# Values estimated by a neural network for known or invented materials

an In0.0625Al0.9375P/Al0.25Ga0.75As0.8125Sb0.1875 heterostructure (substrate: Si0.75Ge0.25(001)) was studied in ML-HSE06+SOC (remark: this method failed a lab check), where its Ec(second layer) - Ec(first layer) equals 0.47 eV.
Within ML-r²SCAN, a neutral Va_N center in ScTi5NbN7 in R-3m (N-rich) is found to have a formation enthalpy of 2.58 eV.
B in Al at 850 K was studied in ML-r²SCAN, where its free energy of grain boundary segregation equals -0.76 eV.
Within ML-r²SCAN, V8Ru in I4/mmm is found to have a shear modulus of 44.5 GPa.
Within ML-r²SCAN, ZnSb2Pd4Pt4 in P-31m is found to have a compression modulus of 175 GPa.
Within ML-r²SCANh, a neutral Va_O center in Cs2CaP2O6 in R-3m (O-rich) is found to have a formation enthalpy of 5.14 eV.
The (010) surface plane of MnV4Ga3MoOs3 in Cm was studied in ML-r²SCAN, where its WF equals 4.70 eV.
Within ML-r²SCAN+U, Mg3W4Tc(BiO3)8 in R-3 is found to have a predicted band gap of 1.06 eV.
cadmium sulfide (110) [F-43m] on barium sulfide (100) [Fm-3m] was studied in ML-r²SCAN+rVV10 with HSE06 band edges, where its Ev(film) - Ev(substrate) equals 0.17 eV.
a PdHg (110) [P4/mmm] contact on bismuth tetratitanate (100) [C2/c] was studied in ML-r²SCAN+rVV10 with HSE06 band edges (remark: this method failed a lab check), where its ΦBn equals 0.67 eV.
Within ML-r²SCAN+D3, Te0.67S0.18Ga0.09Al0.06 glass (remark: a learned potential made the glass) is found to have a predicted gap without tail states of 1.00 eV.
Within ML-r²SCAN+rVV10, C2HI5 in P21/c is found to have a compression modulus of 10.2 GPa.
Within ML-r²SCAN+rVV10 with HSE06 band edges, a Se_i center in ordered Zn0.5Cd0.5Se in P3m1 (remark: further charges may be stable) is found to have a (+1/0) donor level above the valence band of 0.34 eV.
an In0.875Al0.125As/magnesium telluride heterostructure (substrate: ZnTe(001)) was studied in ML-HSE06+SOC (remark: this method failed a lab check), where its Ev(first layer) - Ev(second layer) equals 0.62 eV.
amorphous Nb63Ti16Ge14Si7 oxide was studied in ML-r²SCAN (remark: a learned potential made the glass), where its static dielectric constant equals 18.5.
Within ML-r²SCAN+rVV10, the magnesium (0001)/hafnium germanate (001) interface (remark: this method failed a lab check) is found to have a work of separation W_sep of 1.32 J/m^2.
Within ML-r²SCAN+rVV10 with HSE06 band edges, silver (111)/ML α-In2Se3 (octahedral indium down) (remark: this method failed a lab check) is found to have a ΦBn of -0.55 eV.
BaPt on amorphous HfSiO4 was studied in ML-r²SCAN (remark: a learned potential made the glass; this method failed a lab check), where its Φm,eff equals 3.67 eV.
Within ML-r²SCAN+rVV10 with HSE06 band edges, a Zr_Ru center in Sr4ZrRu3O12 in C2/m (in the growth that favours it most) (remark: further charges may be stable) is found to have an E_form (EF at midgap) of 0.35 eV.
Within ML-r²SCAN+rVV10 with HSE06 band edges, RbHoS2 (0001) [R-3m] on copper gallium diselenide (101) [I-42d] (remark: 4f levels left out) is found to have an Ev(film) - Ev(substrate) of 1.06 eV.
ordered Cs0.5Na0.25Li0.25O in P21/m was studied in ML-r²SCAN+U, where its conduction-band effective mass equals 1.14 m0.
Within ML-r²SCAN, Mn in Ta at 750 K is found to have a free energy of grain boundary segregation of -0.69 eV.
a niobium monoboride (111) [Cmcm] contact on barium hexafluorostannate (11-20) [R-3] was studied in ML-r²SCAN+rVV10 with HSE06 band edges (remark: this method failed a lab check), where its ΦBn equals 0.82 eV.
The (0001) surface plane of Fe3NiGe2 in P-6m2 was studied in ML-r²SCAN, where its oxygen adsorption energy calculated with the r²SCAN functional equals -0.25 eV.